Cu5Ni10Sb4Te7 in P63/mcm / ML-r2SCAN+rVV10 / bulk elastic modulus: 91 GPa